formula	space group	theory	vibrational free energy F_vib at T = 200 K [meV/atom]
Ba(OH)F	Pnma	ML-r2SCAN+rVV10	88